Estimates for ideal, clean interfaces

surrogate r2SCAN+rVV10 gives orthorhombic PbO(100) on orthorhombic NdBO3(011) a work of separation W_sep of 0.64 J m-2.

surrogate r2SCAN+rVV10 gives Pmmn Cu3Ge(001) on Pna21 LiB3O5(210) (remark: this method failed a lab check: work of separation) a work of separation W_sep of 0.5 J m-2.

surrogate r2SCAN+rVV10 gives P4/mmm TiAlN2(110) [rock salt (100)] on Fm-3m La(100) a work of separation W_sep of 1.61 J m-2.

surrogate r2SCAN+rVV10 gives tetragonal Pd4S(100) on orthorhombic ZrGe2(010) a work of separation W_sep of 3.88 J m-2.